LaY(BO<sub>3</sub>)<sub>2</sub> [P-6m2] by ML-r2SCAN => estimated band-gap energy (incl. SOC) 4.7 eV